Surrogate-model predictions for materials that may not exist (not calculations)

Calculations on MnY6Ge (P-6m2) with ML-r²SCAN yield a d ln μ/d ln V of the magnetic moment μ of 0.5.

Calculations on Ba2LuHg4Ge2Au3 (No. 8) with ML-r²SCAN yield an absorptive part of the interband relative permittivity at 0.75 eV of 35.

With ML-r²SCAN, we obtain for the (0001) surface of SrPtSbO6 (No. 149) a direction-averaged surface stress (tensile positive) of -1.0 N/m.

Calculations on Sr2Pd5Ag5 (No. 47) with ML-r²SCAN yield a heat of formation with spin-orbit effects included of -0.4 eV per atom.